CuSnGeO5 (space group C2/c, No. 15) / ML-r2SCAN with spin–orbit coupling / conduction spin splitting: 0 meV
Ra3Er2O5I2 (space group Cc) / ML-r2SCAN with spin–orbit coupling / conduction spin splitting: 0 meV
Re3MoSe6S2 (space group P3m1, No. 156) / ML-r2SCAN with spin–orbit coupling / conduction spin splitting: 6 meV
La7BiAuTa7O32 (space group P1, No. 1) / ML-r2SCAN with spin–orbit coupling / conduction spin splitting: 3 meV
Be8H12Cl4 (space group P21/c, No. 14) / ML-r2SCAN with spin–orbit coupling / conduction spin splitting: 0 meV
RbPdF3 (space group Immm, No. 71) / ML-r2SCAN with spin–orbit coupling / conduction spin splitting: 0 meV
BaMg5As4 (space group P-3m1, No. 164) / ML-r2SCAN with spin–orbit coupling / conduction spin splitting: 0 meV
Li2PtCr2O8 (space group P-1, No. 2) / ML-r2SCAN with spin–orbit coupling / conduction spin splitting: 0 meV
K3CaMg3Cu7S9 (space group P21/c, No. 14) / ML-r2SCAN with spin–orbit coupling / conduction spin splitting: 0 meV
SrHoCsS3 (space group P21/m, No. 11) / ML-r2SCAN with spin–orbit coupling / conduction spin splitting: 0 meV
Na2Zn2TeO6 (space group C2/m) / ML-r2SCAN with spin–orbit coupling / conduction spin splitting: 0 meV
Zn2Te2O7 (space group P1, No. 1) / ML-r2SCAN with spin–orbit coupling / conduction spin splitting: 4 meV
Zr2GeSnO8 (space group P2) / ML-r2SCAN with spin–orbit coupling / conduction spin splitting: 0 meV
C10H6Cl2Te2S3 (space group P-1) / ML-r2SCAN with spin–orbit coupling / conduction spin splitting: 0 meV
K2LaNpO6 (space group P21/c, No. 14) / ML-r2SCAN with spin–orbit coupling / conduction spin splitting: 0 meV
Na3BrCl2 (space group P-3m1, No. 164) / ML-r2SCAN with spin–orbit coupling / conduction spin splitting: 0 meV
AuInHfOS2 (space group Cmcm, No. 63) / ML-r2SCAN with spin–orbit coupling / conduction spin splitting: 0 meV
C10H12BrN5O3 (space group C2/c) / ML-r2SCAN with spin–orbit coupling / conduction spin splitting: 0 meV
C14H20O2 (space group P-1, No. 2) / ML-r2SCAN with spin–orbit coupling / conduction spin splitting: 0 meV
KCaAl2F9 (space group C2221) / ML-r2SCAN with spin–orbit coupling / conduction spin splitting: 0 meV
C14H12Cl3Co5Ru (space group C2/c) / ML-r2SCAN with spin–orbit coupling / conduction spin splitting: 0 meV
Fr2TlGaF6 (space group Fm-3m, No. 225) / ML-r2SCAN with spin–orbit coupling / conduction spin splitting: 0 meV
MgBi2TeO6 (space group C2/c, No. 15) / ML-r2SCAN with spin–orbit coupling / conduction spin splitting: 0 meV
SrPbZr2O6 (space group P-1) / ML-r2SCAN with spin–orbit coupling / conduction spin splitting: 0 meV
SrYCoSe3 (space group P21/m, No. 11) / ML-r2SCAN with spin–orbit coupling / conduction spin splitting: 0 meV
LaMoN3 (space group C2/c, No. 15) / ML-r2SCAN with spin–orbit coupling / conduction spin splitting: 0 meV
Mg2Sn3O8 (space group C2/m, No. 12) / ML-r2SCAN with spin–orbit coupling / conduction spin splitting: 0 meV
BaSO4 (space group Pbcn, No. 60) / ML-r2SCAN with spin–orbit coupling / conduction spin splitting: 0 meV
MgAl2CdGa2S8 (space group I-4, No. 82) / ML-r2SCAN with spin–orbit coupling / conduction spin splitting: 0 meV
Sb31H41ClLiLu5O (space group P1, No. 1) / ML-r2SCAN with spin–orbit coupling / conduction spin splitting: 5 meV
Fr2Sc2Sb2O7 (space group P-3m1, No. 164) / ML-r2SCAN with spin–orbit coupling / conduction spin splitting: 0 meV
K4Ca3H10 (space group I4/mmm, No. 139) / ML-r2SCAN with spin–orbit coupling / conduction spin splitting: 0 meV